Learned estimates of DFT results for real and hypothetical materials (not calculations)

With ML-r²SCAN+rVV10, we obtain for Li₂Cd₄TeSe₂S₂ in P1̄ (calculated at 300 K) a median group velocity v_g of the heat carriers of 1.6 km/s.

With ML-r2SCAN, we obtain for Sr₂ScAlO₅ in C2 (calculated at 300 K) a median group velocity v_g of the heat carriers of 3.1 km/s.

Calculations on Sc2(CN2)3 in R-3c (at 300 K) with ML-r2SCAN yield a median group velocity v_g of the heat carriers of 3.4 km/s.

With ML-r²SCAN+U, we obtain for ZnSnSO₆ in P1̄ (calculated at 300 K) a median group velocity v_g of the heat carriers of 2.9 km/s.

Calculations on Sr₁₀Ca₅B₁₂O₃₀F₆ in Imm2 (calculated at 300 K) with ML-r2SCAN yield a median group velocity v_g of the heat carriers of 2.7 km/s.

With ML-r²SCAN+rVV10, we obtain for Cs₂TcCl₆ in Fm3̄m (calculated at 300 K) a median group velocity v_g of the heat carriers of 1.5 km/s.

Calculations on MgInVO₄ in P4₁22 (calculated at 300 K) with ML-r²SCAN+U yield a median group velocity v_g of the heat carriers of 3.5 km/s.

Calculations on Mg₂Si₅As₄P in C2 (calculated at 300 K) with ML-r2SCAN yield a median group velocity v_g of the heat carriers of 2.9 km/s.

With ML-r²SCAN+U, we obtain for Mg₂CeSbO₆ in C2/m (calculated at 300 K) a median group velocity v_g of the heat carriers of 3.4 km/s.

Calculations on Ag₂BeSiSe₄ in I4̄2m (calculated at 300 K) with ML-r²SCAN+rVV10 yield a median group velocity v_g of the heat carriers of 1.6 km/s.

With ML-r2SCAN, we obtain for Na₆CoTe₄ in P6₃mc (calculated at 300 K) a median group velocity v_g of the heat carriers of 1.4 km/s.

With ML-r2SCAN, we obtain for BaFe₂OSe₂ in C2 (calculated at 300 K) a median group velocity v_g of the heat carriers of 1.9 km/s.

Calculations on Ba4InNbO8 in P-3c1 (at 300 K) with ML-r2SCAN yield a median group velocity v_g of the heat carriers of 2.5 km/s.

Calculations on NiZnPtO4 in Imma (at 300 K) with ML-r2SCAN yield a median group velocity v_g of the heat carriers of 2.9 km/s.

With ML-r²SCAN+rVV10, we obtain for ZrIn2PdSeS4 in P1 (at 300 K) a median group velocity v_g of the heat carriers of 1.8 km/s.

With ML-r2SCAN, we obtain for Sm₃CuSbS₇ in P6₃ (calculated at 300 K) a median group velocity v_g of the heat carriers of 2.1 km/s.

With ML-r2SCAN, we obtain for KInSb₃P in P2₁/m (calculated at 300 K) a median group velocity v_g of the heat carriers of 1.5 km/s.

With ML-r2SCAN, we obtain for Y₂SiO₅ in P2₁/c (calculated at 300 K) a median group velocity v_g of the heat carriers of 3.3 km/s.

With ML-r²SCAN+rVV10, we obtain for CuCrP2Te6 in C2 (at 300 K) a median group velocity v_g of the heat carriers of 1.5 km/s.

With ML-r2SCAN, we obtain for Dy5Ag3As2P4 in I-43m (at 300 K) a median group velocity v_g of the heat carriers of 2.0 km/s.

With ML-r²SCAN+rVV10, we obtain for ZnCdS₂ in I4̄2d (calculated at 300 K) a median group velocity v_g of the heat carriers of 2.3 km/s.

With ML-r²SCAN+U, we obtain for Mg₃NbO₄ in P6̄2m (calculated at 300 K) a median group velocity v_g of the heat carriers of 4.6 km/s.

With ML-r2SCAN, we obtain for Y7AlTcSi7O28 in P1 (at 300 K) a median group velocity v_g of the heat carriers of 3.5 km/s.

Calculations on NaVTa₂O₇ in P2₁ (calculated at 300 K) with ML-r²SCAN+U yield a median group velocity v_g of the heat carriers of 3.0 km/s.